Machine-learning estimates, not calculations

* β-Ga2O3 (space group C2/m), Si on O's site next to interstitial C: surrogate hybrid DFT (HSE06) (remark: shallow levels aren't counted) (2+/+) charge transition level above the VBM 2.49 eV
* ZrHfO₄ (space group #7), Na(Hf)–F(O) pair, alloy in an ordered configuration: ML-estimated hybrid DFT (HSE06) (remark: shallow levels aren't counted) (2+/+) charge transition level above the VBM 0.5 eV
* α-Al2O3 (space group R-3c), Na on Al's site next to Ti on Al's site: ML-estimated hybrid DFT (HSE06) (remark: shallow levels aren't counted) (2−/3−) charge transition level above the VBM 7.27 eV
* GaN, Niᵢ–Liᵢ pair: ML-predicted hybrid DFT (HSE06) (remark: shallow levels aren't counted) (2+/+) charge transition level above the VBM 1.31 eV
* 4H-SiC, S(Si)–B(C) pair: ML-hybrid DFT (HSE06) (remark: shallow levels aren't counted) (+/0) charge transition level above the VBM 2.57 eV
* alpha-quartz SiO₂ (space group #154), Fᵢ–Sc(Si) pair: estimated hybrid DFT (HSE06) (remark: shallow levels aren't counted) (0/−) charge transition level above the VBM 2.11 eV
* cubic Sc2O3 (space group Ia-3), Al on Sc's site next to Ga on O's site: estimated hybrid DFT (HSE06) (remark: shallow levels aren't counted) (5+/3+) charge transition level above the VBM 1.84 eV
* cubic diamond (C), Feᵢ–B(C) pair: surrogate hybrid DFT (HSE06) (remark: shallow levels aren't counted) (+/0) charge transition level above the VBM 2.05 eV